Formula; Symmetry; Case; Functional; Upper cut-off frequency enclosing 90% of the integrated spectral thermal conductivity κ(ω) [cm^-1]
Pr2SiO4Po; Pbcm; at 300 K; ML-r2SCAN; 202